Formula & Space group & Case & Method & Lattice contribution to thermal conductivity in the isotopically pure limit [W m⁻¹ K⁻¹] \\
\hline
LiRu(PO4)2 & C2/m & at 300 K & ML-r2SCAN meta-GGA & 4.3 \\